Output of a DFT surrogate for possibly hypothetical materials (not simulated directly)

## Mg₂Ga₂PN₅ (C2/m)
ML-hybrid DFT (HSE06) results
estimated bandgap energy: 3.27 eV

## ZnSiP (Cm)
ML-hybrid DFT (HSE06) results
estimated bandgap energy: 0.66 eV

## MgPd14Al (P4/mmm)
ML-hybrid DFT (HSE06) results
estimated bandgap energy: 0.00 eV

## Ba₄Hf₃TiO₁₂ (P1̄)
ML-DD-r2SCANH with spin-orbit coupling results
estimated bandgap energy: 4.80 eV

## Ca₄AsBr₃Cl₂ (Cccm)
ML-hybrid DFT (HSE06) results
estimated bandgap energy: 2.70 eV

## La₄Ga₂PN₅ (C2/c)
ML-hybrid DFT (HSE06) results
estimated bandgap energy: 1.79 eV

## Pu₂CuBr₄ (P4/mmm)
ML-hybrid DFT (HSE06) results
estimated bandgap energy: 0.00 eV

## Cs₂Ag₂SeS (P2₁/m)
ML-G0W0 with spin-orbit coupling results
estimated bandgap energy: 3.21 eV

## Be₃Si₂GeO₈ (P1̄)
ML-hybrid DFT (HSE06) results
estimated bandgap energy: 5.29 eV

## HgYSbS (Pmm2)
ML-hybrid DFT (HSE06) results
estimated bandgap energy: 0.00 eV

## Lu₈O₁₀(O₂)F₂ (C2/m)
ML-hybrid DFT (HSE06) results
estimated bandgap energy: 5.25 eV

## Al₂MgCS₂ (P3̄m1)
ML-hybrid DFT (HSE06) results
estimated bandgap energy: 2.54 eV